Surrogate-model predictions

Crystal	Functional	Remark	Ideal work of separation (W_sep) [J/m2]
Sn(100)/YVO₄(100) (zircon structure) interface	surrogate r2SCAN+rVV10	this method failed a lab check: a work of adhesion's change between two substrates	0.4